At the ML-DD-RSH-CAM level, O vacancy in CdPtTeO6 (P-31c) (remark: further charges may be stable) shows a transition level above valence band (+1/0) of 1.94 eV.
According to ML-r2SCAN meta-GGA, amorphous Hg42Sc38La20 oxide (remark: a learned potential made the glass) has a formation energy of -2.34 eV/atom.
At the ML-HSE06 hybrid DFT level, Mn_O in SrAlNbO5 (C2/c, #15) (remark: further charges may be stable) shows a transition level above valence band (0/-1) of 3.92 eV.
At the ML-r2SCAN meta-GGA level, N in Pd at 450 K shows a free energy of segregation to grain boundaries of -0.41 eV.
According to ML-r2SCAN meta-GGA, BaSi (P2/m, #10) (remark: without LO-TO splitting) has a highest zone-center phonon frequency of 348 cm⁻¹.
According to ML-DD-r2SCANH with spin-orbit coupling, Ta2H13CSN2O5 (P-1, #2) has an estimated band gap of 5.68 eV.
According to ML-r2SCAN+D3, Ge–Sb–Te glass (44 at.% Ge, 25 at.% Sb and 31 at.% Te) (remark: a learned potential made the glass) has a formation energy of 0.05 eV/atom.
At the ML-rev-vdW-DF2 level, Cs2BaTiSn5 (Pnma, #62) shows an estimated band gap of 0.53 eV.
At the ML-r2SCAN+rVV10 level, the (11-20) surface of Ba2IrGa (R3m, #160) shows a surface energy of 0.54 J/m².
According to ML-r2SCAN+rVV10, In–Sb–Te glass (17 at.% In, 3 at.% Sb and 80 at.% Te) (remark: a learned potential made the glass) has a formation energy of -0.07 eV/atom.
According to ML-r2SCAN+rVV10, the CrSb(0001)/hexagonal GaTe(0001) interface (remark: this method failed a lab check) has a work of separation of 0.99 J/m².
At the ML-r2SCAN+rVV10 with HSE06 band edges level, Sn(100) on ZrO2(001) (baddeleyite structure) shows an electron barrier of 1.15 eV.
According to ML-HSE06 hybrid DFT, the (-111) surface of La2ScGaS6 (P-1, #2) (from the bulk band edges) has an ionization potential of 6.34 eV.
According to ML-r2SCAN+rVV10 with HSE06 band edges, a HfIr3(110) contact to Ba2OTe(001) (remark: this method failed a lab check) has an electron barrier of 0.40 eV.
According to ML-r2SCAN meta-GGA, TmCu3S3 (R-3) has a shear modulus of 39.4 GPa.
According to ML-r2SCAN meta-GGA, Zn and Sr on each other's sites in Sr2Zn4Ga3Ge (P-4m2) (charge: 0) has an energy to exchange two nearby atoms of 2.55 eV.
At the ML-r2SCAN with HSE06 band edges level, Ge_As in SrGeAs2 (I-42d, #122) (remark: further charges may be stable) shows a transition level above valence band (0/-1) of 0.17 eV.
At the ML-r2SCAN+rVV10 level, Ge–As–Se glass (33 at.% Ge, 34 at.% As and 33 at.% Se) (remark: a learned potential made the glass) shows a Young's modulus of 31.3 GPa.
According to ML-r2SCAN+rVV10, a Re(0001)/polar orthorhombic hafnia-structured HfO2(100) stack (remark: this method failed a lab check) has a work of separation of 1.76 J/m².
At the ML-r2SCAN meta-GGA level, the Mn impurity in Ag at T = 650 K shows a free energy of segregation to grain boundaries of -0.01 eV.
According to ML-r2SCAN meta-GGA, SnAlOx glass (Sn:Al = 88:12) (remark: a learned potential made the glass) has a static dielectric constant of 14.2.
According to ML-r2SCAN+rVV10, the (10-10) surface of B2Te3 (P6_1, #169) has an ionization potential of 4.99 eV.
At the ML-r2SCAN+rVV10 level, an Ir(001)/Al-terminated Ti2AlN(0001) stack (remark: this method failed a lab check) shows a work of separation of 5.62 J/m².
At the ML-r2SCAN meta-GGA level, LuBOx glass (Lu:B = 51:49) (remark: a learned potential made the glass) shows a static dielectric constant of 10.0.
According to an ML model of the study of adsorption in HSE06 (starting from r2SCAN's structures), the (0001) surface of AcHf2Sr3 (P63/mmc) has an adsorption energy of H by HSE06 of -0.82 eV.
According to ML-HSE06 + spin-orbit coupling, the Si0.25Ge0.6875Sn0.0625–Si0.0625Ge0.875Sn0.0625 heterointerface, strained to Ge (110) (remark: this method failed a lab check) has an electron barrier from the first layer into the second of -0.05 eV.
According to ML-r2SCAN+rVV10, amorphous Sb6As3Te44Se47 (remark: a learned potential made the glass) has a Young's modulus of 17.1 GPa.
According to ML-r2SCAN+rVV10 with HSE06 band edges, P-3m1 La2O2S(0001) on P-4m2 AlInP2(100) [zincblende (110)] has a valence offset (film less substrate) of -1.68 eV.
According to an ML model of the study of a defect (r2SCAN, against HSE06's band edges), H_i in KCuS2 (P4/mbm, #127) (remark: further charges may be stable) has a defect's formation energy in mid-gap, under the growth that favours it of 1.16 eV.
According to ML-r2SCAN meta-GGA, neutral V_Re in Re3Ge (P6_3/mmc, #194) (μ_Re at the Re-rich limit) has a formation energy of 0.86 eV.
According to ML-r2SCAN meta-GGA, NaGaCr2O8 (C2/m, #12) has an electronic permittivity of 3.58.
According to ML-r2SCAN+rVV10, SrSc5Bi9S22 (R-3m, #166) (at a temperature of 300 K) has an isotopically pure lattice thermal conductivity of 1.50 W/(m K).